## film of cubic InTe (111) on cubic ZnTe (110)
ML-r2SCAN+rVV10 results
remark: this method failed a lab check
work of separation: 0.41 J/m²

## Fe3Sb2O7F [P4/nmm]
ML-r2SCAN+U+rVV10 results
shear modulus: 37.5 GPa

## film of hexagonal ZnO (112̄0) on cubic CdSe (110)
ML-r2SCAN+rVV10 results
remark: this method failed a lab check
work of separation: 0.64 J/m²

## Fm-3m NbC(100) on P3112 V6C5(0001)
ML-r2SCAN+rVV10 results
remark: this method failed a lab check
work of separation: 3.52 J/m²

## Na5Lu4Ta3W4O28 [Pn-3m]
ML-r2SCAN results
hole mass: 4.3 m_e

## AuZr₂O₂ [I4/mmm]
ML-r2SCAN results
plasma frequency: 4.02 eV

## CaB2S4 [R-3], (01-12) surface, from the bulk band edges
ML-HSE06 results
ionization energy: 7.31 eV

## AgNi₃O₄ [P1̄]
ML-r2SCAN results
bulk modulus: 168 GPa

## amorphous Ca57Si43 oxide
ML-r2SCAN+rVV10 results
remark: a learned potential made the glass
density: 2.87 g/cm³

## cubic YB₆ (110) on an orthorhombic BiGaO₃ (100) substrate
ML-r2SCAN+rVV10 with HSE06 band edges results
remark: this method failed a lab check
electron barrier: 0.40 eV

## Sc₅Si₂Se₂ (100) [Cmce]
ML-RPBE results
adsorption energy of N by RPBE: -1.45 eV

## Ga3PTe3 [Cc]
ML-r2SCAN results
shear modulus: 27.9 GPa

## InGaAs (In content 12.5%)/InAlP (In content 93.75%) heterostructure on a (001) GaAs substrate
ML-HSE06 + spin-orbit coupling results
remark: this method failed a lab check
hole barrier from the first layer into the second: 0.40 eV

## MgSiB₂As₄ (121) [I4̄]
ML-r2SCAN results
surface energy: 0.81 J/m²

## BeCdSn₂P₄ [I4̄]
an ML model of an optimally tuned hybrid with spin-orbit coupling results
predicted band gap: 1.61 eV

## Zn₂SnGa [P4̄m2]
ML-r2SCAN results
bulk modulus: 62 GPa